Approximate values from a learned model for materials that may not exist (not calculations):

[ML-r2SCAN+rVV10] Sb₂AsSe₂ (C2/m), T/K = 300: isotope-pure lattice thermal conductivity (LTC) = 1.8 W m⁻¹ K⁻¹
[ML-r²SCAN] RaMgB₂O₅ (P3̄m1), T/K = 300: isotope-pure lattice thermal conductivity (LTC) = 3.2 W m⁻¹ K⁻¹
[ML-r²SCAN] Zn2SiTe4 (I-4), temperature: 300: isotropic average of the lattice thermal conductivity tensor at 300 K without isotopic disorder (phonon Boltzmann equation, r2SCAN meta-GGA) = 5 W m⁻¹ K⁻¹
[ML-r2SCAN+rVV10] CuZnGaSi₃S₃ (C2/m), T/K = 300: isotope-pure lattice thermal conductivity (LTC) = 8 W m⁻¹ K⁻¹
[ML-r2SCAN+U] ScV₃O₈ (P1), T/K = 300: isotope-pure lattice thermal conductivity (LTC) = 6 W m⁻¹ K⁻¹
[ML-r²SCAN] Tl2YPuO6 (Fm-3m), at 300 K: isotope-pure lattice thermal conductivity (LTC) = 1.9 W m⁻¹ K⁻¹
[ML-r2SCAN+rVV10] Hg₂WO₄ (C2/c), T/K = 300: isotope-pure lattice thermal conductivity (LTC) = 2.2 W m⁻¹ K⁻¹
[ML-r²SCAN] SrPdCdO₆ (Pbcm), T/K = 300: isotope-pure lattice thermal conductivity (LTC) = 4 W m⁻¹ K⁻¹